Estimates for ideal, clean interfaces

Na(110) [Im-3m] deposited on AlF3(10-14) [R-3c]; surrogate r2SCAN+rVV10 (remark: this method failed a lab check: work of separation); ideal work of separation 0.9 J/m^2
Co2Al9(001) [P21/c] deposited on MoP(10-10) [P-6m2]; surrogate r2SCAN+rVV10; ideal work of separation 2.8 J/m^2
ZrGe(010) [Pnma] deposited on ZnGeN2(010) [Pna21]; surrogate r2SCAN+rVV10 (remark: this method failed a lab check: work of separation); ideal work of separation 2.3 J/m^2
NbRu(101) [P4/mmm] deposited on Ga2O3(100) [C2/m]; surrogate r2SCAN+rVV10 (remark: this method failed a lab check: work of separation); ideal work of separation 1.9 J/m^2